The following values are all machine-learning estimates of the named functional's results, rather than calculations or measurements. Some random noise has been added.

As for WGe2 (MoSi2 type) on Si(110) with interstitial C at the interface (remark: an idealized interface), the best-site segregation energy with ML-predicted r2SCAN comes out at -1.79 eV.
ML-predicted r2SCAN | S substituting for Ge in the interfacial region of Cr/Ge(001) (remark: an idealized interface) | best-site segregation energy (interface minus semiconductor interior) | -2.57 eV
Within the ML-predicted HSE06 approximation, the neutral-state binding energy for germanium containing substitutional Mg and substitutional Fe as nearest neighbours takes the value 1.0 eV.
The ML-predicted r2SCAN+rVV10 work of separation (relaxed, with the impurity staying on whichever surface gives the lower energy) for scheelite-type SrMoO4(112) coated with Pt(001), with 8.4 atoms of Cl per square nanometre at the boundary (remark: this method failed a lab check: a work of adhesion's change between two substrates) is about 0.4 J/m².
System: the Pd(001)/In2O3(110) (bixbyite structure) stack with Si at 6.9 atoms per nm² between the layers (remark: not checked against measurements); functional: ML-predicted r2SCAN; relaxed adhesion energy (work per area to split the interface, minimized over which surface keeps the impurity): about 1.96 J/m².
Next is one Ti atom in an interstitial position in the first coordination shell of one Mo atom in place of a host Ge atom in Ge, where ML-predicted HSE06 puts the pair dissociation energy (energy needed to split the neutral pair into isolated neutral defects) at about 2.12 eV.
This section concerns the Ca5Ge3/Ge(001) heterointerface hosting a single H interstitial (remark: an idealized interface), whose interface segregation energy in ML-predicted r2SCAN is -1.3 eV.
Q: What is the ML-predicted r2SCAN+rVV10 work of separation for In(101) in contact with N-ended tungsten carbide-type TaN(0001) across an interface containing 9.0 atoms/nm² of P (remark: this method has passed no lab check, and failed one on pairs that react)? A: 1.2 J/m2.
The ML-predicted HSE06 defect-pair binding energy (all species neutral, positive for attraction) for a pair of adjacent defects in monoclinic ZrO2 comprising Co at an interstitial site and the Sb-on-Zr substitution is 0.33 eV.
For the complex binding energy (sum of the two neutral formation energies minus that of the neutral pair) of one Cr atom in place of a host Si atom directly beside Bi at a site normally held by C in 4H-SiC, ML-predicted HSE06 yields 3.8 eV.
Within the ML-predicted HSE06 approximation, the pairing energy (isolated neutral defects minus neutral pair, positive if bound) for Br occupying one Si site next to a single Se atom replacing Si in silicon takes the value about 2.5 eV.
Density functional theory with ML-predicted HSE06 puts the neutral-pair binding energy (positive when the pair is more stable than its separate neutral parts) for a pair of adjacent defects in ZnS (F-43m) comprising Pt substituting for Zn and C substituting for S at about 3.9 eV.
For silicon containing a single Cr interstitial attached to a single Se3V defect (remark: all defects neutral), we find the ML-predicted HSE06 stepwise interstitial binding energy to be 1.6 eV.
The pair dissociation energy (energy needed to split the neutral pair into isolated neutral defects) obtained with ML-predicted HSE06 for the first-neighbour pair formed by a single Cu atom replacing Mo and a single S vacancy in bulk 2H-MoS2 is about 2.1 eV.
Result for one W atom in an interstitial position at the buried interface of TaGe2-covered Ge(110) (remark: an idealized interface), ML-predicted r2SCAN level, interface segregation energy (lowest-energy interface site minus semiconductor bulk site): -3.77 eV.
